These calculated values have been blurred a little, so none is exact.

Modelling substitutional boron on the beryllium site adjacent to substitutional lithium on the beryllium site (B_Be–Li_Be) in α-beryllium oxide (remark: some electrons of B_Be–Li_Be(-4) may be the host's own; B_Be–Li_Be(-4) may not be converged; B_Be–Li_Be(-6) can rearrange into a lower defect; some electrons of B_Be–Li_Be(-6) may be the host's own; B_Be–Li_Be(-6) may not be converged) with approximate HSE, one finds that the transition level below conduction band (-4/-6) is about 0.0 eV.
The transition level below conduction band (0/-1) obtained with approximate HSE for substitutional lithium on the gallium site adjacent to a hydrogen interstitial (Li_Ga–Hᵢ) in alpha-gallium nitride is 2.31 eV.
Modelling substitutional gallium on the aluminum site adjacent to an oxygen monovacancy (Ga_Al–V_O) in sapphire (alumina) with approximate HSE, one finds that the transition level below conduction band (-1/-2) is 0.7 eV.
If approximate HSE is used for substitutional chlorine on the sulfur site adjacent to a sulfur monovacancy (Cl_S–V_S) in zinc-blende ZnS (remark: the host may rearrange around Cl_S–v_S(0)), the resulting transition level below conduction band (+1/0) is about 0.81 eV.
The predicted transition level below conduction band (-1/-2) for substitutional nitrogen on the selenium site adjacent to a selenium monovacancy (N_Se–V_Se) in 2H-tungsten diselenide (remark: N_Se–v_Se(-2) has its parts in two layers), using approximate HSE, is about -0.45 eV.
The value we adopt for the approximate HSE transition level below conduction band (-1/-2) of Se on S's site next to a vacancy of Mo in 2H-MoS2 (P63/mmc) is about 1.36 eV.
With approximate HSE, the transition level below conduction band (-1/-2) for substitutional carbon on the oxygen site adjacent to substitutional chlorine on the oxygen site (C_O–Cl_O) in m-zirconia (remark: a level of C_O–Cl_O may be missing) is -0.44 eV.
Applied to substitutional sulfur on the oxygen site adjacent to a fluorine interstitial (S_O–Fᵢ) in monoclinic hafnium oxide (remark: S_O–F_i(+5) can rearrange into a lower defect; the host may rearrange around S_O–F_i(+5); S_O–F_i(+5) may not be converged; S_O–F_i(+3) can rearrange into a lower defect; S_O–F_i can rearrange into a lower defect; the host may rearrange around S_O–F_i(+3)), approximate HSE gives the transition level below conduction band (+5/+3) as 3.6 eV.
The approximate HSE result for the transition level below conduction band (+1/-1) of substitutional indium on the gallium site adjacent to a fluorine interstitial (In_Ga–Fᵢ) in hexagonal gallium nitride (remark: In_Ga–F_i(+1) is lower with its parts further apart; In_Ga–F_i can rearrange into a lower defect; the host may rearrange around In_Ga–F_i(+1)) is 2.5 eV.
Property: transition level below conduction band (-1/-2); system: Al on Si's site next to Al on Si's site in alpha-quartz SiO2 (P3221); approximate HSE value: about 5.00 eV.
The approximate HSE number for the transition level below conduction band (0/-1) of substitutional lithium on the zinc site adjacent to zinc on the gallium site (Li_Zn–Zn_Ga) in IGZO (P2/m, No. 10, modeled as an ordered alloy) is about 2.49 eV.
Result for B on Si's site next to interstitial C in diamond cubic Si (Fd-3m), approximate HSE level, transition level below conduction band (+1/0): 0.92 eV.
The transition level below conduction band (+2/+1) for substitutional indium on the hafnium site adjacent to substitutional lanthanum on the hafnium site (In_Hf–La_Hf) in monoclinic hafnium oxide (remark: the host may rearrange around In_Hf–La_Hf(+2); the host may rearrange around In_Hf–La_Hf(+1); a lower state of In_Hf–La_Hf(+1) may be missing), according to approximate HSE, is 5.9 eV.
